Surrogate-model predictions

1. wurtzite GaN (space group P63mc), 1NN complex of As substituting for N with substitutional Nb on the Ga site: ML-estimated HSE06 neutral binding energy 0.45 eV
2. Hf0.5Zr0.5O2 in hafnia's polar orthorhombic form, with Hf and Zr in alternate (001) planes, N_O-Na_i complex: estimated HSE06 (remark: shallow levels aren't counted) E(+4/+2) − E_VBM 1.55 eV
3. SiC (space group F-43m), In migration by the vacancy mechanism, 3C, on Si's site, paired with a vacancy of Si, charge -1: ML-predicted HSE06 migration energy 5.07 eV
4. monoclinic HfO2 (space group P21/c), K_Hf substitution beside aluminum substituting for hafnium: ML-HSE06 association energy for Al_Hf(-1) + K_Hf(0) → Al_Hf–K_Hf(-1) 1.95 eV